Estimates for ideal, clean interfaces

Within ML-estimated r2SCAN+rVV10, Fm-3m Ag(110) on Pbca HfO2(010) (remark: this method failed a lab check: work of separation) is found to have a W_sep of 0.9 J m⁻².
Within ML-estimated r2SCAN+rVV10, a film of Ag (111) [Fm-3m] on Hf5Ge3 (0001) [P63/mcm] is found to have a W_sep of 2.57 J m⁻².